Crystal, Space group, Theory, Bulk modulus K [GPa]
Rb2CdSnTe4, I-42m, ML-r2SCAN+rVV10, 20.2
Au₃AlMg₇Sr₂₁O₃₂, "Fmmm, no. 69", ML-DFT (r2SCAN), 99
Lu₂BeS₄, "I-4, no. 82", ML-r2SCAN+rVV10, 80
Au₂MgSc, "Fm-3m, no. 225", ML-DFT (r2SCAN), 107
NiCrB₂, "Amm2, no. 38", ML-DFT (r2SCAN), 257
PdMn₄Zr₅, "P4/mmm, no. 123", ML-DFT (r2SCAN), 89
Ir2(HPO3)3, Pm, ML-DFT (r2SCAN), 42.2
AlRhZr, "Pnma, no. 62", ML-DFT (r2SCAN), 153
Cu₂Ir₂La, "Immm, no. 71", ML-DFT (r2SCAN), 156
Sr2Sc, P-62m, ML-r2SCAN+rVV10, 18.1
LaCrSi2Ni16, P21/m, ML-DFT (r2SCAN), 182
PdBi₂In₆ThBa₆, "Cmcm, no. 63", ML-DFT (r2SCAN), 33.2
Si₁₇Bi₁₇Te₂C₂, "P-6m2, no. 187", ML-r2SCAN+rVV10, 37.0
SrMg2PC, Imm2, ML-DFT (r2SCAN), 63
Nb₂TeS₂, "P2₁/m, no. 11", ML-DFT (r2SCAN), 69
Rb2Hg3Cd3Po4Te3, P3, ML-r2SCAN+rVV10, 24.4